Estimates for ideal, clean interfaces

Crystal & Theory & Remark & Result \\
\hline
TaRu(101)/ScBO₃(10-14) interface & surrogate r2SCAN+rVV10 & this method failed a lab check: work of separation & work of separation (WoS) 1.5 J m-2 \\
hexagonal NbN(10-11)/TiAl₃(101) interface & surrogate r2SCAN+rVV10 & - & work of separation (WoS) 3.1 J m-2 \\
Sr₂B₂O₅(101)/SnNb₂O₆(100) interface & surrogate r2SCAN+rVV10 & - & work of separation (WoS) 0.6 J m-2 \\
Ti₃O(10-10)/ZnO₂H₂(001) interface & surrogate r2SCAN+rVV10 & this method failed a lab check: work of separation & work of separation (WoS) 2.5 J m-2 \\
LaScO₃(100)/MnS(100) interface & surrogate r2SCAN+rVV10 & - & work of separation (WoS) 1 J m-2 \\
Pm-3m Ti3AlN(100) on Im-3m Li(110) & surrogate r2SCAN+rVV10 & - & work of separation (WoS) 1.7 J m-2 \\
YSe(100)/SrGa₄O₇(110) interface & surrogate r2SCAN+rVV10 & this method failed a lab check: work of separation & work of separation (WoS) 1.6 J m-2 \\
IrGe(101)/MnPd(101) interface & surrogate r2SCAN+rVV10 & - & work of separation (WoS) 3 J m-2 \\
cubic C(100)/PbBrF(001) interface & surrogate r2SCAN+rVV10 & - & work of separation (WoS) 0.5 J m-2 \\
PtSi(011)/Ti₃AlC(111) interface & surrogate r2SCAN+rVV10 & - & work of separation (WoS) 3.5 J m-2 \\
TmNiSb(100)/As₂O₅(100) interface & surrogate r2SCAN+rVV10 & - & work of separation (WoS) 3.1 J m-2 \\
GdSb(100)/YN(100) interface & surrogate r2SCAN+rVV10 & this method failed a lab check: work of separation & work of separation (WoS) 1.1 J m-2 \\
Pnma CaTiO3(010) on P2/c YTaO4(001) & surrogate r2SCAN+rVV10 & - & work of separation (WoS) 2 J m-2 \\
HfGe₂(010)/HfSi(210) interface & surrogate r2SCAN+rVV10 & - & work of separation (WoS) 2.9 J m-2 \\
Pd(111)/K₃P(10-10) interface & surrogate r2SCAN+rVV10 & this method failed a lab check: work of separation & work of separation (WoS) 0.9 J m-2 \\
Pd(110)/W₂C(010) interface & surrogate r2SCAN+rVV10 & - & work of separation (WoS) 4.6 J m-2 \\
YbSi₂(11-20)/InSe(0001) [P6₃/mmc] interface & surrogate r2SCAN+rVV10 & this method failed a lab check: work of separation & work of separation (WoS) 0.6 J m-2 \\
ThRh₃(110)/V₃Sb(110) interface & surrogate r2SCAN+rVV10 & - & work of separation (WoS) 6.2 J m-2 \\
WP₂(111)/Ni₂In₃(10-10) interface & surrogate r2SCAN+rVV10 & - & work of separation (WoS) 2.6 J m-2 \\
TaNi₃(010)/rock-salt NbN(100) interface & surrogate r2SCAN+rVV10 & - & work of separation (WoS) 4.3 J m-2 \\
Ni₃S₂(01-12)/Mg(0001) interface & surrogate r2SCAN+rVV10 & - & work of separation (WoS) 2.1 J m-2 \\
P-6m2 NbN(10-11) on Cmcm BaZnOS(001) & surrogate r2SCAN+rVV10 & this method failed a lab check: work of separation & work of separation (WoS) 1.3 J m-2 \\
P63mc AlN(0001)B on Fm-3m KCl(100) & surrogate r2SCAN+rVV10 & - & work of separation (WoS) 0.8 J m-2 \\
Pb(111)/V₂C(110) (ζ-Fe2N type) interface & surrogate r2SCAN+rVV10 & this method has passed no lab check, and failed one on pairs that react & interfacial cleavage energy 2.2 J m-2 \\
LaSe(100)/Cu₁₅Si₄(100) interface & surrogate r2SCAN+rVV10 & - & work of separation (WoS) 1.7 J m-2 \\
Pm-3m Ti3InN(110) on Cmcm LaRh(111) & surrogate r2SCAN+rVV10 & - & work of separation (WoS) 3.1 J m-2 \\
Ag₃Sn(001)/Bi₂O₃(010) interface & surrogate r2SCAN+rVV10 & this method failed a lab check: work of separation & work of separation (WoS) 0.5 J m-2 \\
La(001)/MoB₂(10−14) (rhombohedral MoB₂ type) interface & surrogate r2SCAN+rVV10 & this method has passed no lab check, and failed one on pairs that react & interfacial cleavage energy 2.8 J m-2 \\
CuAl₂(211)/TaMoN(001) interface & surrogate r2SCAN+rVV10 & - & work of separation (WoS) 1.6 J m-2 \\
Mo₂C(101)/PtAl(111) interface & surrogate r2SCAN+rVV10 & - & work of separation (WoS) 4.1 J m-2 \\
Im-3m V(100) on I4/mmm Y2BiO2(103) & surrogate r2SCAN+rVV10 & - & work of separation (WoS) 2.2 J m-2 \\
P213 FeSi(100) on P42/mnm TiO2(110) & surrogate r2SCAN+rVV10 & - & work of separation (WoS) 1.4 J m-2 \\